# Values estimated by a neural network for known or invented materials (not first-principles results)

amorphous Ge12As16Se51S21 was studied in ML-r²SCAN+D3 (remark: a learned potential made the glass), where its predicted energy gap excluding band tails equals 1.90 eV.
Within ML-r²SCAN+rVV10, amorphous 31.6La2O3·36.8HfO2·31.6ZrO2 (remark: a learned potential made the glass) is found to have an E_form of -3.75 eV per atom.
Within ML-r2SCAN meta-GGA, amorphous Ti39Si37Ge24 oxide (remark: a learned potential made the glass) is found to have a static dielectric constant ε0 of 8.2.
Within ML-r²SCAN+rVV10, the (110) surface of Hf2Mg2Cd2TeS8 [Pmn2_1] is found to have a surface energy σ of 0.52 J m⁻².
The (02-21) surface of Ni3MoO6 [R3] (from the bulk band edges) was studied in ML-r²SCAN+U, where its valence band maximum below the vacuum level equals 6.69 eV.
Within ML-r2SCAN meta-GGA, amorphous Hf0.64Al0.36O0.481N0.893 (remark: a learned potential made the glass) is found to have a static dielectric constant ε0 of 20.2.
Within ML-r²SCAN+D3, amorphous As12S88 (remark: a learned potential made the glass) is found to have a predicted energy gap excluding band tails of 2.36 eV.
Within an ML model of the study of adsorption in HSE06+D4 (starting from r²SCAN's structures), the (21-34) surface of Si2PSe3 [R3m] is found to have a CO adsorption energy (HSE06+D4) of -0.56 eV.
Within ML-r2SCAN meta-GGA, AlSiCN [P3m1] is found to have a r2SCAN electronic dielectric constant of 5.28.
amorphous 73Al2O3·23La2O3·4P2O5 was studied in ML-r²SCAN+rVV10 (remark: a learned potential made the glass), where its modulus of elasticity in tension equals 111 GPa.
BaCa2Po3 [P-1] was studied in ML-r²SCAN+rVV10, where its hole eff. mass equals 0.62 mₑ.
Within an ML model of a dielectric-dependent hybrid+SOC, β-Al0.25In0.25Ga1.5O3/β-(InxGa1−x)2O3 (x = 0.125) grown on β-Ga2O3(001) (remark: this method failed a lab check) is found to have a valence band discontinuity ΔEv (positive if higher in β-Al0.25In0.25Ga1.5O3) of 0.01 eV.